Estimated by a model fitted to DFT

Q: What does ML-estimated r2SCAN+rVV10 give for Pm-3m ThTe (100) covered by Pm-3m Ti3AlC (100)?
A: The work of separation W_sep is 3.1 J m⁻².

Q: What does ML-estimated r2SCAN+rVV10 give for Fd-3m C (111) covered by P6_222 NbGe2 (0001) (remark: this method failed a lab check: work of separation)?
A: The work of separation W_sep is 5.1 J m⁻².